Estimates for ideal, clean interfaces

Formula & Method & Remark & Result \\
\hline
cubic LuRh2(100) on a fcc Cu(100) substrate & ML-estimated r2SCAN+rVV10 & - & ideal work of separation (W_sep) 3.74 J m⁻² \\
Fm-3m PrH2(111) on I4/mmm Sm2O2Te(101) & ML-estimated r2SCAN+rVV10 & this method failed a lab check: work of separation & ideal work of separation (W_sep) 1.18 J m⁻² \\
MAX-phase Ti2GaN(10-10) on a hexagonal AuSn(10-11) substrate & ML-estimated r2SCAN+rVV10 & - & ideal work of separation (W_sep) 1.68 J m⁻² \\
trigonal Ti6O(0001) on an orthorhombic GeSe(100) substrate & ML-estimated r2SCAN+rVV10 & this method failed a lab check: work of separation & ideal work of separation (W_sep) 2.98 J m⁻² \\
cubic DyH2(111) on a cubic PrB6(111) substrate & ML-estimated r2SCAN+rVV10 & - & ideal work of separation (W_sep) 1.69 J m⁻² \\
Pmmn Cu3Sn(001) on P63mc AlN(0001)A & ML-estimated r2SCAN+rVV10 & this method failed a lab check: work of separation & ideal work of separation (W_sep) 2.14 J m⁻² \\
cubic Pd3Sn(100) on an antiperovskite Na3OCl(100) substrate & ML-estimated r2SCAN+rVV10 & this method failed a lab check: work of separation & ideal work of separation (W_sep) 1.3 J m⁻² \\
tetragonal Mo3B2(110) on a B27-TiB(210) substrate & ML-estimated r2SCAN+rVV10 & - & ideal work of separation (W_sep) 5.37 J m⁻² \\
hexagonal AlN(0001)A on an orthorhombic GdAlO3(110) substrate & ML-estimated r2SCAN+rVV10 & - & ideal work of separation (W_sep) 2.6 J m⁻² \\
β′-TaRu(111) on an orthorhombic Nb2B3(010) substrate & ML-estimated r2SCAN+rVV10 & - & ideal work of separation (W_sep) 4.36 J m⁻² \\
Pb(111)–SnO(001) interface & ML-estimated r2SCAN+rVV10 & this method failed a lab check: a work of adhesion's change between two substrates & separation work 0.37 J m⁻² \\
P63/mcm Ti5Si3(0001) on I4/mmm TiAl3(001) & ML-estimated r2SCAN+rVV10 & - & ideal work of separation (W_sep) 3.4 J m⁻² \\
tetragonal VNi3(112) on a tetragonal Sn(110) substrate & ML-estimated r2SCAN+rVV10 & - & ideal work of separation (W_sep) 2.8 J m⁻² \\
P6/mmm TaB2(10-12) on Fm-3m Ag(100) & ML-estimated r2SCAN+rVV10 & - & ideal work of separation (W_sep) 2.5 J m⁻² \\
Rh(001)–O-terminated PtCoO2(01−11) interface & ML-estimated r2SCAN+rVV10 & this method has passed no lab check, and failed one on pairs that react & separation work 2.83 J m⁻² \\
cubic LuMg(111) on a trigonal CaMg2Sb2(0001) substrate & ML-estimated r2SCAN+rVV10 & this method failed a lab check: work of separation & ideal work of separation (W_sep) 1.64 J m⁻² \\